ML estimates for materials that may not exist (not first-principles results).

Within ML-r2SCAN, monoclinic Ca₄RbCu [C2/c, no. 15] is found to have a plasmonic quality factor −ε_1/ε_2 at 633 nm of 1.93.
CaAgZn5 [P4/mmm] was studied in ML-r2SCAN, where its plasmonic quality factor −ε_1/ε_2 at 633 nm equals 1.29.
Within ML-r2SCAN, Zr2MoB2 [P4/mbm] is found to have a plasmonic quality factor −ε_1/ε_2 at 633 nm of 0.03.
trigonal Hf₉Zr₂VC₄N₂ [P31m, no. 157] was studied in ML-r2SCAN, where its plasmonic quality factor −ε_1/ε_2 at 633 nm equals 0.01.
Within ML-r2SCAN, tetragonal La₆Mg₂Ag [I4₁/amd, no. 141] is found to have a plasmonic quality factor −ε_1/ε_2 at 633 nm of 0.68.
Within ML-r2SCAN, orthorhombic NbTa₂ [Fmmm, no. 69] is found to have a plasmonic quality factor −ε_1/ε_2 at 633 nm of 0.34.
cubic Ti₃Mo [Pm3̄m, no. 221] was studied in ML-r2SCAN, where its plasmonic quality factor −ε_1/ε_2 at 633 nm equals 0.10.
tetragonal Ir₅Zn₄In [P4/mmm, no. 123] was studied in ML-r2SCAN, where its plasmonic quality factor −ε_1/ε_2 at 633 nm equals 0.07.